# Approximate values from a learned model for possibly hypothetical materials (not calculations)

According to ML-HSEsol, monoclinic AgSBr2 [C2/m] has an electronic permittivity of 5.13.

At the ML-r2SCAN and r2SCAN+rVV10 level, rhombohedral CaLa2Te4 [R-3m] shows an electronic permittivity of 7.28.